## PdBi$_2$/ZrS$_2$ monolayer junction
ML-r2SCAN+rVV10 results
unrelaxed W$_{sep}$: 0.47 J m⁻²

## Be-Cr-Ir-Ru compound Be$_2$CrIrRu$_3$ in Pmn2$_1$, (001) facet
ML-r²SCAN results
γ$_{surf}$: 2.52 J m⁻²

## amorphous Al83Si14B3 oxynitride with 11% N
ML-r2SCAN with HSE06's shift results
remark: a learned potential made the glass; this method failed a lab check
estimated optical gap E$_{opt}$ from Tauc extrapolation: 5.42 eV

## amorphous Zn67Mg26Ti7 oxide
ML-r²SCAN results
remark: a learned potential made the glass
static dielectric constant ε$_0$: 12.4